These calculated values have been blurred a little, so none is exact.

[approximate DFT-r2SCAN] The migration barrier (in all three dimensions) for nitrogen hopping between interstitial positions in tantalum metal (Ta) (Im-3m, bcc) is 2.1 eV.
Entry for vacancy-mediated iron diffusion on the scandium sublattice in scandium(III) oxide (Sc<sub>2</sub>O<sub>3</sub>) (Ia-3, bixbyite, triply negative, unpaired electrons: 5): approximate DFT-r2SCAN migration barrier (in all three dimensions) = about 2.2 eV.
In the approximate DFT-r2SCAN description of vanadium migration by the vacancy mechanism in TiSi2 (Fddd, C54, on Ti's site, paired with a vacancy of Ti), the migration barrier (along [0 1 1]) is about 4.22 eV.
Here the migration barrier (in all three dimensions) for molybdenum hopping between interstitial positions in yttrium(III) oxide (Y<sub>2</sub>O<sub>3</sub>) (Ia-3, bixbyite, doubly positive, unpaired electrons: 2) (remark: If the spin changes on the way, to 4 unpaired electrons, the barrier in r2SCAN could be as low as 2.21 eV; If the spin changes on the way, to 4 unpaired electrons, the barrier in HSE06 could be as low as 2.28 eV) is given by approximate DFT-HSE06 as 2.47 eV.
As for Sb migration by the interstitial mechanism in BN (P63/mmc, hexagonal, charge +1, unpaired electrons: 2), the migration barrier (within the (0 0 1) plane) with approximate DFT-HSE06 comes out at 0.44 eV.
